Estimates from a network trained on simulations for known or invented materials

Mg6CaCoGa8Al8O32 (P1) was studied in ML-PBE0, where its magnetization equals 0.07 T. AlN2SnZr4 (P-6m2, No. 187) was studied in ML-DFT (r2SCAN), where its imaginary part of the interband dielectric function at 1 eV equals 32. Within ML-r²SCAN+rVV10 shifted to the HSE06 gap, AlBaBiS4 (P2_1/m, No. 11) is found to have a reciprocal dispersive power of 9. the CdSnAs2(101)/ScAuSn(110) interface was studied in ML-r²SCAN+rVV10, where its closest atomic contact across the interface equals 2.6 angstrom. BiBr10Li4PdRb (R-3, No. 148) was studied in ML-r²SCAN + SOC, where its spin-splitting coefficient α for conduction electrons equals 0.000 eV Å. Within ML-DFT (r2SCAN), AsNb3P (Cmcm, No. 63) is found to have an absorptive part ε2 of the interband dielectric function averaged from 800 to 2500 nm of 47. AsK3S4 (Cmc2_1, No. 36) was studied in ML-r²SCAN and r²SCAN+rVV10, where its optical refractive index equals 1.9. C2MoTi (R-3m, No. 166) was studied in ML-DFT (r2SCAN), where its solar absorptance at zero transmittance equals 43 %. Within ML-r²SCAN+rVV10, Cr2S4V (C2/m, No. 12) is found to have a vibrational free energy F_vib at T = 1000 K of -276 meV/atom. Within ML-r²SCAN with HSE06's shift, a-GaInZnOx (Ga:In:Zn = 39:37:24) (remark: a learned potential made the glass; this method failed a lab check) is found to have a n(633 nm) of 2.02. Within ML-DFT (r2SCAN), LaPtAgAl2 (P4/nmm) is found to have a dip reflectivity R_dip of 43 %. Within ML-r²SCAN, of the electrons alone, at long wavelengths, CrO4Sr (Pnma, No. 62) is found to have an optical refractive index of 1.9. AlCs2H6K (Fm-3m, No. 225) was studied in ML-DFT (r2SCAN), where its energy distance from the lowest conduction band to the next equals 1.8 eV. GdSbSc (I4/mmm, No. 139) was studied in ML-DFT (r2SCAN), where its modulus of the electron spin polarization P(EF) equals 35 %. LuNbSi (C2/m) was studied in ML-DFT (r2SCAN), where its bulk modulus equals 116 GPa. Within ML-DFT (r2SCAN), Ba3Ca3O14Pt6 (Fmm2, No. 42) is found to have a V/N of 15 Å3/atom. a (111)-oriented Cd2HfO4 surface (Pbam, No. 55) (from the bulk band edges) was studied in ML-hybrid DFT (HSE06), where its EA equals 3.7 eV. DyNaS8Si3 (P2_12_12, No. 18) (absolute temperature 300 K) was studied in ML-DFT (r2SCAN), where its median group speed of heat-conducting phonon modes equals 1.9 km/s. Within ML-DFT (r2SCAN), Be3Fe2Ta (P6/mmm, No. 191) is found to have a C33 of 311 GPa. Within ML-DFT (r2SCAN), MoNi2Pd (Cmcm, No. 63) is found to have a largest local spin moment inside an integration sphere of 0.4 μB. Within ML-hybrid DFT (HSE06), a substitutional yttrium impurity at the gallium site in AsCuGa2Te2 (I-4m2, No. 119) (remark: further charges may be stable) is found to have an E_CBM - E(-/0) of 0.0 eV. Within ML-DFT (r2SCAN), Fe5Ti2W8 (P4_2/mnm, No. 136) is found to have a cohesion energy of 6.4 eV atom⁻¹. CuNi4 (Cmmm) was studied in ML-DFT (r2SCAN), where its energy by which FM order is favored over the best competing order equals 20 meV per magnetic atom.